Output of a DFT surrogate for known or invented materials (not first-principles results):

| Crystal | Symmetry | System | Functional | Remark | Result |
|---|---|---|---|---|---|
| Hf₃CAsN | C2/m | - | ML-r2SCAN meta-GGA | - | formation energy -1.32 eV per atom |
| Sb2S3 | Pccn | interstitial S, in the growth that favours it most | ML-r2SCAN with HSE06 band edges | further charges may be stable | formation energy with Fermi level in mid gap 0.88 eV |
| As₁₀H₁₆Br₂O₈ | P1̄ | - | ML-HSE06 hybrid DFT | - | estimated band gap 4.40 eV |
| La2CoCuSi2N2 | P6/mmm | - | ML-DFT (PBEsol) | - | formation energy -1.00 eV per atom |